According to ML-r2SCAN, the Hf₄Mg₉ (100) surface (space group C2/m, #12) has an adsorption energy E_ads of H at the r2SCAN level of -0.5 eV.

According to ML-r2SCAN, the (111) surface of GaOs2 (space group Fd-3m) has an adsorption energy E_ads of S at the r2SCAN level of -1.9 eV.

At the ML-RPBE level, the Dy₂GaAs (010) surface (space group Cmcm, #63) shows an E_ads of CO (RPBE) of -0.9 eV.

According to ML-RPBE, the YNiRhGe₂ (001) surface (space group P4/nmm, #129) has an E_ads of OH (RPBE) of -1.3 eV.